Machine-learning estimates for materials that may not exist (not simulated directly)

We ran ML-DFT-r2SCAN on Ti2Mg2Cu3 (C2/m, no. 12) and found that its mean interband ε2 from 800 to 2500 nm is 38. We ran ML-DFT-r2SCAN on Sr2AuGe (P4/mmm) and found that its mean interband ε2 from 800 to 2500 nm is 25. When La3HfPt2In3 (P-62m, no. 189) is calculated with ML-DFT-r2SCAN, the mean interband ε2 from 800 to 2500 nm is 36. We ran ML-DFT-r2SCAN on ScRh6Ga5 (Cmmm) and found that its mean interband ε2 from 800 to 2500 nm is 22. When Ba2Ni4Ga3In (P-4m2, no. 115) is calculated with ML-DFT-r2SCAN, the mean interband ε2 from 800 to 2500 nm is 36. We ran ML-DFT-r2SCAN on AgAu4Sb (Cmmm, no. 65) and found that its mean interband ε2 from 800 to 2500 nm is 38. We ran ML-DFT-r2SCAN on Ba9Ni8Ge6Rh4 (Amm2) and found that its mean interband ε2 from 800 to 2500 nm is 26. When La3Cu2Ga (Cmmm, no. 65) is calculated with ML-DFT-r2SCAN, the mean interband ε2 from 800 to 2500 nm is 35. When YCuGaSi2 (I-4m2, no. 119) is calculated with ML-DFT-r2SCAN, the mean interband ε2 from 800 to 2500 nm is 34. When Fe8AuB8 (Immm, no. 71) is calculated with ML-DFT-r2SCAN, the mean interband ε2 from 800 to 2500 nm is 42. We ran ML-DFT-r2SCAN on Ce7YHg21Pd3 (P63/mmc) and found that its mean interband ε2 from 800 to 2500 nm is 49. When Ni2CoAlB (P4/mmm, no. 123) is calculated with ML-DFT-r2SCAN, the mean interband ε2 from 800 to 2500 nm is 29. We ran ML-DFT-r2SCAN on Sr16La8Al6Pt3 (I4/mmm, no. 139) and found that its mean interband ε2 from 800 to 2500 nm is 32. When Sc3Ni2Au2 (C2/m, no. 12) is calculated with ML-DFT-r2SCAN, the mean interband ε2 from 800 to 2500 nm is 35. When HfNbMn2 (P4/mmm) is calculated with ML-DFT-r2SCAN, the mean interband ε2 from 800 to 2500 nm is 21. We ran ML-DFT-r2SCAN on Pt2TlIn (P31m, no. 157) and found that its mean interband ε2 from 800 to 2500 nm is 28. When LaIr4Sn12 (Im-3) is calculated with ML-DFT-r2SCAN, the mean interband ε2 from 800 to 2500 nm is 32. When Mg6GaGe2 (Immm, no. 71) is calculated with ML-DFT-r2SCAN, the mean interband ε2 from 800 to 2500 nm is 18. We ran ML-DFT-r2SCAN on Tb6Al2Sn (Immm, no. 71) and found that its mean interband ε2 from 800 to 2500 nm is 35. When Ho2Ag5Au4 (Fmmm, no. 69) is calculated with ML-DFT-r2SCAN, the mean interband ε2 from 800 to 2500 nm is 42. When Ag4Li (P213) is calculated with ML-DFT-r2SCAN, the mean interband ε2 from 800 to 2500 nm is 48. We ran ML-DFT-r2SCAN on La2Pd3AuGe4 (P-4m2, no. 115) and found that its mean interband ε2 from 800 to 2500 nm is 28. We ran ML-DFT-r2SCAN on Ca3YMg3Cu (Imm2, no. 44) and found that its mean interband ε2 from 800 to 2500 nm is 37. We ran ML-DFT-r2SCAN on Ga2WTi (F-43m, no. 216) and found that its mean interband ε2 from 800 to 2500 nm is 33. When Au3P (Pmmn, no. 59) is calculated with ML-DFT-r2SCAN, the mean interband ε2 from 800 to 2500 nm is 40. When La6Bi3Te2Se (C2/m, no. 12) is calculated with ML-r²SCAN+rVV10, the mean interband ε2 from 800 to 2500 nm is 4. When Mg8Zn2Rh (C2/m, no. 12) is calculated with ML-DFT-r2SCAN, the mean interband ε2 from 800 to 2500 nm is 48. We ran ML-r²SCAN+rVV10 on HfAsSe4 (P2/m, no. 10) and found that its mean interband ε2 from 800 to 2500 nm is 5. When Pd9InGe2 (P4/mmm, no. 123) is calculated with ML-DFT-r2SCAN, the mean interband ε2 from 800 to 2500 nm is 39. When Sc5Sn2Au2 (Cmce, no. 64) is calculated with ML-DFT-r2SCAN, the mean interband ε2 from 800 to 2500 nm is 36. We ran ML-r²SCAN+rVV10 on La8VSbTe2P7 (P-42m) and found that its mean interband ε2 from 800 to 2500 nm is 8. When Ca2Ag5Si3 (Ibam, no. 72) is calculated with ML-DFT-r2SCAN, the mean interband ε2 from 800 to 2500 nm is 37.